Estimates for ideal, clean interfaces

surrogate r²SCAN+rVV10 run on cubic VH2(110)/NaTl-type LiGa(111) interface finished: work per unit area to separate the interface into two free surfaces = 1.47 J m-2
surrogate r²SCAN+rVV10 run on hexagonal TiSe(10-10)/bcc W(100) interface finished: work per unit area to separate the interface into two free surfaces = 3.5 J m-2
surrogate r²SCAN+rVV10 run on tetragonal Ta2Ni(110)/fcc Ni(110) interface finished: work per unit area to separate the interface into two free surfaces = 5.42 J m-2
surrogate r²SCAN+rVV10 run on Zr(0001) on PtSi(210) (MnP structure) (remark: this method has passed no lab check, and failed one on pairs that react) finished: reversible work per unit area to separate the interface into two free surfaces = 3.73 J m-2
surrogate r²SCAN+rVV10 run on L12 ScRh3(110)/antifluorite Be2C(111) interface (remark: this method failed a lab check: work of separation) finished: work per unit area to separate the interface into two free surfaces = 2.8 J m-2
surrogate r²SCAN+rVV10 run on orthorhombic MoP2(111)/hexagonal Co(10-11) interface finished: work per unit area to separate the interface into two free surfaces = 3.9 J m-2
surrogate r²SCAN+rVV10 run on cubic FeRh(110)/tetragonal Ba2PbO4(110) interface (remark: this method failed a lab check: work of separation) finished: work per unit area to separate the interface into two free surfaces = 2.82 J m-2
surrogate r²SCAN+rVV10 run on cubic Nb3Ge(100)/cubic C(100) interface (remark: this method failed a lab check: work of separation) finished: work per unit area to separate the interface into two free surfaces = 5.33 J m-2